Surrogate-model predictions for possibly hypothetical materials (not simulated directly):

Calculations on Mg on In's site in InAl4Sb5 (Imm2) with ML-HSE06 hybrid DFT (remark: further charges may be stable) yield a transition level ε(0/-) measured from the VBM of 0.03 eV.

Calculations on N_{O} in carbon dioxide phase V with ML-r2SCAN with HSE06 band edges (remark: further charges may be stable) yield a transition level ε(0/-) measured from the VBM of 3.62 eV.